Estimates, from a fitted model

For each compound: ML-estimated Debye temperature [kelvins]; ML-estimated bulk modulus [GPa]
Co6SiW6 395 320
GeOY 356 100
La2Mn7 265 66
Co2O7Sm2 459 170
BiMg 159 35
Ag3S4Ta 157 24
BaP3 267 40
CaFe0.2Co1.8As2 273 68
Al8CeMn4 459 100
CoF6Fe2 419 100
As2LuNi 265 100
Ba0.92Ni4Sb7.77Sn4.23 263 80
BaGe2Pt2 206 80
La2NaNbO6 389 90
Pb0.65Sn0.35Se0.6Te0.4 183 47
Na2Hf3MgSn4 230 63
La0.93Tm0.07B5.46 718 170
Fddd Rb2Pt3Se4 119 22
CuRh2Se3.9Te0.1 196 100
SSb3Sc4 309 70
GdZn0.45Ga0.55 240 58
TbSi1.34Ni1.66 396 130
As2CuPt 249 130
NiSiTa4 342 230